crystal  theory  remark  volumetric mass density [g/cm³]
amorphous As38Ba27Te35  ML-r2SCAN+rVV10  a learned potential made the glass  5.22
glassy 77.6SiO₂–9.3Al₂O₃–13.1BaO (mol%)  ML-r2SCAN+rVV10  a learned potential made the glass  2.79